These calculated values have been blurred a little, so none is exact

wurtzite AlN, vacant Al site paired with Mg on the Al sublattice at nearest-neighbour distance | approximate HSE06 (remark: Mg_Al–v_Al(-4) may not be converged; Mg_Al–v_Al can rearrange into a lower defect) | -3/-4 level below the conduction band minimum 2.23 eV